Compound, Space group, Case, Method, Remark, Result
Mg3ZnTe4, P-43m, Li on Mg's site, ML-HSE06 hybrid DFT, further charges may be stable, transition level above valence band (0/-1) 0.42 eV
Sr3Ga3TaTi2O14, P321, (11-21) surface, ML-r2SCAN meta-GGA, -, surface energy 1.14 J/m2
Cs2UO2(NO3)4(110), P21/c, -, ML-r²SCAN+rVV10, -, surface energy 0.23 J/m2
CaCO2, R-3m, -, "an ML model of a calculation of effective masses (r²SCAN on HSE06's structure, without spin-orbit coupling)", -, mean hole mass 2.22 mₑ
BaCTeO6, P-31c, 300 K, ML-r2SCAN meta-GGA, -, isotopically pure lattice thermal conductivity 4.1 W/(m K)
corundum-type rhodium(III) oxide(01-12), -, -, ML-r²SCAN+U, -, surface energy 1.71 J/m2
Ga9Sn2SiBiAs5, Cm, (11-1) surface, ML-r2SCAN meta-GGA, -, surface energy 0.60 J/m2
GaN(10-10) with an YCu2 overlayer, -, -, ML-r2SCAN meta-GGA, -, interface energy 0.01 J/m²
a-Al23Sb25Te52, -, -, ML-r²SCAN+rVV10, a learned potential made the glass, density 5.20 g/cm³
Y2GeO4F2, Pnma, tungsten replacing oxygen, ML-HSE06 hybrid DFT, further charges may be stable, transition level above valence band (0/-1) 4.67 eV
SbSc3Te2(01-12), R-3m, -, ML-r²SCAN+rVV10, -, work function 3.85 eV
Sr5Nb4O15, P-3m1, -, ML-r2SCAN meta-GGA, -, predicted band gap 3.14 eV
Y3CTe2, C2/c, (010) surface, ML-r²SCAN+rVV10, -, surface energy 0.75 J/m2
SrBeSi, Pnma, -, ML-HSE06 hybrid DFT, -, electronic permittivity 14.5
a-Hf0.64Si0.26Al0.1OxNy (N/(N+O) = 0.38), -, -, ML-r²SCAN+rVV10, a learned potential made the glass, Young's modulus 153 GPa
LaInO3/Ba0.5Sr0.5HfO3 interface (substrate: LaScO3(001)), -, -, an ML model of a dielectric-dependent hybrid+SOC, this method failed a lab check, hole barrier from the first layer into the second 0.69 eV
Cu(001) on Sr-ended SrHfO3(010) (orthorhombic perovskite structure), -, -, ML-r²SCAN+rVV10 with HSE06 band edges, -, electron barrier 2.42 eV
molybdenum (Mo), P6/mmm, isolated Ru solute atom, ML-r2SCAN meta-GGA, -, heat of solution from its element 0.27 eV
Sc3SbTe3, P21/m, -, ML-r2SCAN meta-GGA, -, shear modulus 29.7 GPa
NiSi(011) covered by CoAl(110), -, -, ML-r²SCAN+rVV10, this method failed a lab check, work of separation 3.26 J/m²
Ga5Te2Se, C2/c, -, ML-r²SCAN+rVV10, -, formation energy -0.24 eV/atom
BiMoO4, P4/nbm, -, ML-r²SCAN+U, -, electron effective mass 1.16 m_e
Ti2Cu2PS2, P63/mmc, -, ML-r2SCAN meta-GGA, -, mean linear thermal expansion at 300 K 14.0 ppm/K
single-layer BiOI in contact with In(001), -, -, ML-r²SCAN+rVV10 with HSE06 band edges, this method failed a lab check, electron barrier -0.42 eV